Estimates, from a fitted model

For each compound: ML-estimated formation energy [eV/atom]; ML-estimated bulk modulus [gigapascals]; ML-estimated melting temperature [K]; ML-estimated highest phonon frequency [THz]; ML-estimated tensile modulus [GPa]
Sr6Cu11F34 | -2.7 61 1223 15.7 69
Cs3AlN2 | -0.44 25 844 21.0 25
Tl2SiMoO5 | -2.0 46 1195 31.4 70
RbAgS | -0.79 26 1007 7.17 31
HfMg3 | 0.01 53 1177 7.58 80
Sr6BrO12 | -2.2 80 1526 22.0 90
MgTeH6O7 (Pbca) | -1.4 49 749 94.4 77
YHO2 | -2.9 100 1644 69.5 130